# Predictions of a model fitted to DFT for possibly hypothetical materials (not simulated directly)

We ran ML-r2SCAN+rVV10 on a (21-30) slab of hexagonal LaCl3 (space group P6_3/m, no. 176) (from the bulk band edges) and found that its ionization energy is 8.21 eV.